Neural-network predictions for materials that may not exist.

[ML-r2SCAN] amorphous SiO₂/HfO₂ stack with an oxide layer whose cations are 50% gallium and 50% radium (remark: a learned potential made the glass; this method failed a lab check; the HfO2 is largely crystalline): ΔV_T = -0.662 V
[ML-r²SCAN+rVV10] RaLiPo₂ [P4/nmm, #129]: incompressibility = 27.7 GPa
[ML-r²SCAN+rVV10] titanium ruthenium phosphide (TiRu₂P₃) [P2₁2₁2₁, #19]: estimated energy band gap = 0.00 eV
[ML-r²SCAN on a learned potential's paths] Cu₁₁Gd₆SbO₁₉ [Cmmm, #65], O vacancy diffusion, path: the easiest: diffusion barrier = 0.72 eV